Estimates, from a fitted model

# ML-estimated thermal conductivity [W/m·K]; ML-estimated Young's modulus [GPa]; ML-estimated incompressibility [GPa]
Rb2SnBr0.12Cl5.88 = 0.9 16 12
IrInHf = 9 150 170
FeTe1.8Se0.2 = 2.4 160 90
Cu3NbS3.69Se0.31 = 3.2 64 44
Na(AgTe)2 = 2.2 25 36
Fe2Nd3Cs3F18 = 1.3 48 38
Sc0.98Yb0.02BO3 = 20 220 170
Al0.8Ga0.2Sb = 17 76 57
K0.1Cs0.9Br = 0.66 20 16
KBSi3O8 = 2.4 110 66
Fe5Sm3O12 = 4.8 180 160
BeSi0.02Ge0.98P2 = 45 160 90
Sr2Ni0.9Mg0.1WO6 = 2.9 180 150
CdI = 0.74 23 20
CeK3H6 = 2.7 36 21
Zr0.78Ti0.22CoSb = 12 200 130
sodium antimonite (space group P1) = 2.7 50 35
Ag4O5Te = 1.4 61 90
TaLi4Sb3 (space group Ibca) = 2.6 38 28
KTlI2 = 0.46 17 13
Cu3NbS3.41Se0.59 = 2.8 66 45
Ho2Ge2H4O9 = 2.7 120 100
AgPSe2 (space group Fm-3m) = 0.8 41 43
Sc0.85Yb1.15Si2S7 = 1.6 67 53
Cu3NbS3.64Se0.36 = 3.0 64 44
MgSnAs2 = 5.6 60 54
Ba0.21Sr0.79SnO3 = 3.2 230 170
CuCr1.31Sn0.69S4 = 1.4 90 80
K2PdBr3.58Cl0.42 = 1.0 18 14
FeCuSb2 (space group P-3m1) = 14 120 90
Gd2.98Fe5Pb0.02O12 = 4.5 180 160
GeB = 35 230 120